{"formula": "V8Pa4LiK3O32", "sg": "R3", "xc": "ML-r2SCAN", "effective mass of holes [m_0]": 8.5}
{"formula": "largely disordered PtZr on top of a-HfO2", "xc": "ML-r2SCAN", "remark": "a learned potential made the glass", "unrelaxed W_sep [J/m^2]": 3.83}
{"formula": "BeBaGeO4", "sg": "P21/m", "xc": "ML-r2SCAN", "G-modulus [GPa]": 33.9}
{"formula": "Pt6MoFeTa9N5", "sg": "P63/mmc", "xc": "ML-r2SCAN", "G-modulus [GPa]": 117}
{"formula": "CuAu(101) on Ti-ended Ti2AlN(0001) (211 MAX structure)", "xc": "ML-r2SCAN+rVV10", "remark": "this method failed a lab check", "work of interfacial separation per unit area [J/m^2]": 4.30}
{"formula": "Ta3Mo3CuOs", "sg": "Ia-3", "xc": "ML-r2SCAN", "K0 [GPa]": 252}
{"formula": "iron molybdenum oxide Fe3Mo2O9", "sg": "P21", "xc": "ML-r2SCAN+U", "E_f [eV per atom]": -1.78}
{"formula": "SiGe channel with an a-La0.9Al0.1O1.5 dielectric", "xc": "ML-r2SCAN with hybrid band edges", "remark": "a learned potential made the glass; this method failed a lab check", "conduction band offset Ec(La0.9Al0.1O1.5) − Ec(SiGe) [eV]": 2.32}